Surrogate-model predictions

Compound; Method; Remark; Ideal work of separation [J/m^2]
monoclinic MoO2(010) on top of cubic ScPd3(111); ML-predicted r2SCAN+rVV10; -; 2.2
pyrochlore Bi2Ir2O7(100) on top of tetragonal TeO2(100); ML-predicted r2SCAN+rVV10; this method failed a lab check: work of separation; 0.8
β′-NbRu(111) on top of monoclinic TaSb2(10-1); ML-predicted r2SCAN+rVV10; -; 2.9
rhombohedral As(0001) on top of tetragonal CoPt(100); ML-predicted r2SCAN+rVV10; -; 2.2
Pm-3m SrTiO3(110) on Pnma LaRhO3(001); ML-predicted r2SCAN+rVV10; -; 3
AgMg(110) in contact with B-ended TiB2(0001); ML-predicted r2SCAN+rVV10; this method has passed no lab check, and failed one on pairs that react; 3.1
cubic Ge(110) on top of cubic CaSe(100); ML-predicted r2SCAN+rVV10; -; 0.5
Al(001) on SnO2(101) (rutile structure); ML-predicted r2SCAN+rVV10; this method failed a lab check: a work of adhesion's change between two substrates; 2.8